Q: What does ML-r2SCAN with HSE06's shift give for non-crystalline Hf$_{29}$Si$_{31}$Sb$_5$Se$_{35}$ (at.%) (remark: a learned potential made the glass; this method failed a lab check)?
A: The estimated optical band gap E$_g$ from the Tauc plot is 1.9 eV.

Q: What does ML-RPBE give for the (100) surface of Ag2MnGaS4 (space group I-4)?
A: The CO adsorption energy (RPBE) is -0.3 eV.

Q: What does ML-r2SCAN meta-GGA give for KAuF$_6$ (space group No. 166)?
A: The E$_f$ is -1.7 eV atom⁻¹.

Task: estimate the ML-HSE06 with spin–orbit coupling result for the Al$_{0.375}$Ga$_{0.625}$As$_{0.8125}$P$_{0.1875}$/Al$_x$Ga$_{1-x}$As (x = 0.6875) interface, (001) orientation, at the in-plane lattice constant of GaAs (remark: this method failed a lab check).
Answer: conduction band offset ΔE$_c$ (positive if lower in Al$_{0.375}$Ga$_{0.625}$As$_{0.8125}$P$_{0.1875}$) -0.1 eV

Task: estimate the ML-r2SCAN meta-GGA result for ScRhGaIn4 (space group P4/mmm).
Answer: shear modulus G 40 GPa

Task: estimate the ML-r2SCAN+rVV10 result for LaIn$_2$Te$_4$ (space group No. 166).
Answer: K$_0$ 25 GPa

Q: What does ML-HSE06 with spin–orbit coupling give for the In$_x$Al$_{1-x}$As (x = 0.8125)/AlAs$_{1-x}$Sb$_x$ (x = 0.6875) interface, (001) orientation, at the in-plane lattice constant of In$_{0.625}$Al$_{0.375}$Sb (remark: this method failed a lab check)?
A: The conduction band offset ΔE$_c$ (positive if lower in In$_{0.8125}$Al$_{0.1875}$As) is 0.9 eV.

Task: estimate the ML-r2SCAN+rVV10 result for single-layer ZrNCl in contact with Ru (10$\bar{1}$1).
Answer: unrelaxed W$_{sep}$ 0.5 J m⁻²

Q: What does ML-r2SCAN meta-GGA give for the (102) surface of Pt3Sn5Cr (space group I-4m2)?
A: The E$_{surf}$ is 0.9 J m⁻².

Task: estimate the ML-PBE0 result for Na$_2$ZrO$_3$ (space group No. 15) (remark: without LO-TO splitting).
Answer: highest phonon wavenumber at q = 0 (without LO–TO splitting) 663 cm^-1

Task: estimate the ML-r2SCAN+rVV10 result for RbNaSc$_2$Te$_2$Se$_2$ (space group No. 12).
Answer: estimated bandgap 1.1 eV

Task: estimate the ML-r2SCAN+U result for MgV$_4$O$_8$F$_4$ (space group No. 1) (remark: without LO-TO splitting).
Answer: highest phonon wavenumber at q = 0 (without LO–TO splitting) 984 cm^-1